Machine-learning estimates.

Within ML-r2SCAN, Hf<sub>3</sub>GeMo<sub>5</sub>(041) surface in Cmcm is found to have a surface energy per unit area of 2.58 J m⁻².
Within ML-r2SCAN, ordered In<sub>0.5</sub>Al<sub>0.5</sub>Zr<sub>0.5</sub>Hf<sub>0.5</sub>N<sub>2</sub>(0001) surface in P3m1 is found to have a surface energy per unit area of 0.35 J m⁻².
UCo<sub>9</sub>Si<sub>4</sub>(110) surface in I4/mcm was studied in ML-r2SCAN, where its surface energy per unit area equals 2.35 J m⁻².
CsAgGe<sub>2</sub>Cl<sub>6</sub>(210) surface in Pa-3 was studied in ML-r2SCAN, where its surface energy per unit area equals 0.11 J m⁻².
Within ML-r2SCAN, the (11-20) surface of MgPt6Ga8 in R-3 is found to have a surface energy per unit area of 1.17 J m⁻².
Within ML-r2SCAN+rVV10, PoTe<sub>2</sub>(0001) surface in P-3m1 is found to have a surface energy per unit area of 0.16 J m⁻².
Within ML-r2SCAN+rVV10, GdRuSi<sub>3</sub>(111) surface in Cmmm is found to have a surface energy per unit area of 1.75 J m⁻².
Within ML-r2SCAN, a (110) slab of cobalt diselenide (CoSe<sub>2</sub>) in Pa-3 is found to have a surface energy per unit area of 0.76 J m⁻².
InPBr<sub>6</sub>(0001) surface in P312 was studied in ML-r2SCAN+rVV10, where its surface energy per unit area equals 0.11 J m⁻².
Fe<sub>16</sub>Ni<sub>2</sub>Ir<sub>3</sub>Rh<sub>3</sub>(10-10) surface in P-3m1 was studied in ML-r2SCAN, where its surface energy per unit area equals 2.48 J m⁻².
Within ML-r2SCAN+rVV10, MnGa<sub>2</sub>TeSe<sub>3</sub>(11-1) surface in P1 is found to have a surface energy per unit area of 0.59 J m⁻².
Within ML-r2SCAN, TaNiPt(101) surface in Ama2 is found to have a surface energy per unit area of 2.44 J m⁻².
Within ML-r2SCAN, Ta<sub>2</sub>Co<sub>3</sub>Zn<sub>2</sub>(0001) surface in R-3m is found to have a surface energy per unit area of 1.46 J m⁻².
Within ML-r2SCAN, Ga<sub>3</sub>SiO<sub>6</sub>(01-12) surface in R-3 is found to have a surface energy per unit area of 0.69 J m⁻².
Within ML-r2SCAN+rVV10, ordered W<sub>0.75</sub>Mo<sub>0.25</sub>Se<sub>0.5</sub>S<sub>1.5</sub>(30-31) surface in P-6m2 is found to have a surface energy per unit area of 1.60 J m⁻².
Within ML-r2SCAN, the (001) surface of Zr3SiO8 in P1 is found to have a surface energy per unit area of 1.29 J m⁻².